Ba₂NdRuH₆ (ML-estimated longitudinal sound velocity: 4.01 km/s)